| Crystal | Theory | Remark | Formation energy [eV atom⁻¹] |
|---|---|---|---|
| Ge$_{47}$In$_{12}$S$_{27}$Te$_{14}$ glass | ML-r²SCAN+rVV10 | a learned potential made the glass | -0.11 |
| amorphous Al65Sr26Hf9 oxide | ML-r²SCAN+rVV10 | a learned potential made the glass | -3.32 |
| non-crystalline Fe$_{75}$P$_{10}$C$_6$Si$_9$ | ML-r²SCAN | a learned potential made the glass | -0.02 |
| 51.3HfO$_2$–25La$_2$O$_3$–17.1TiO$_2$–6.6Al$_2$O$_3$ glass (mol%) | ML-r²SCAN+rVV10 | a learned potential made the glass | -3.67 |
| In$_{31}$Ge$_7$As$_7$Se$_{55}$ glass | ML-r²SCAN+rVV10 | a learned potential made the glass | -0.45 |
| amorphous Ge19Se40Te27S14 | ML-r²SCAN+rVV10 | a learned potential made the glass | -0.09 |
| 62.6In$_2$O$_3$–26.1WO$_3$–11.3Ga$_2$O$_3$ glass (mol%) | ML-r²SCAN+rVV10 | a learned potential made the glass | -1.91 |
| 89.5SnO$_2$-10.5Ta$_2$O$_5$ glass (mol%) | ML-r²SCAN+rVV10 | a learned potential made the glass | -1.99 |
| Hf$_{0.83}$Al$_{0.17}$O$_{1.721}$N$_{0.13}$ glass | ML-r²SCAN+rVV10 | a learned potential made the glass | -3.50 |
| 78WO$_3$-22SiO$_2$ glass (mol%) | ML-r²SCAN+rVV10 | a learned potential made the glass | -2.34 |
| non-crystalline Co$_{76}$B$_{12}$Cu$_4$Si$_8$ | ML-r²SCAN | a learned potential made the glass | 0.02 |
| 73GeO$_2$–27MgO glass (mol%) | ML-r²SCAN+rVV10 | a learned potential made the glass | -2.00 |
| non-crystalline Co$_{57}$P$_{20}$Zr$_{19}$B$_4$ | ML-r²SCAN | a learned potential made the glass | -0.42 |
| 73.9Nb$_2$O$_5$-26.1WO$_3$ glass (mol%) | ML-r²SCAN+rVV10 | a learned potential made the glass | -2.70 |
| Ge$_{48}$Sb$_{18}$Se$_{17}$Te$_{17}$ glass | ML-r²SCAN+rVV10 | a learned potential made the glass | 0.04 |
| amorphous Bi58Cu22Si20 oxide | ML-r²SCAN+rVV10 | a learned potential made the glass | -1.68 |
| Sb$_{46}$Ge$_{14}$S$_{27}$Se$_{13}$ glass | ML-r²SCAN+rVV10 | a learned potential made the glass | -0.07 |
| Si$_{0.98}$Hf$_{0.02}$O$_{1.357}$N$_{0.429}$ glass | ML-r²SCAN+rVV10 | a learned potential made the glass | -2.43 |
| amorphous Si33P18Se25S24 | ML-r²SCAN+rVV10 | a learned potential made the glass | -0.33 |
| 57.5Al$_2$O$_3$–31.5HfO$_2$–11MgO glass (mol%) | ML-r²SCAN+rVV10 | a learned potential made the glass | -3.33 |
| Si$_{0.77}$B$_{0.15}$Ca$_{0.08}$O$_{0.292}$N$_{1.035}$ glass | ML-r²SCAN+rVV10 | a learned potential made the glass | -1.44 |
| non-crystalline Ni$_{66}$Si$_{19}$Nb$_{15}$ | ML-r²SCAN | a learned potential made the glass | -0.30 |
| 27.1In$_2$O$_3$–43.1ZnO–11.8Y$_2$O$_3$–18.1HfO$_2$ glass (mol%) | ML-r²SCAN+rVV10 | a learned potential made the glass | -2.39 |
| 77.2SiO$_2$-21.3ZrO$_2$-1.5P$_2$O$_5$ glass (mol%) | ML-r²SCAN+rVV10 | a learned potential made the glass | -3.07 |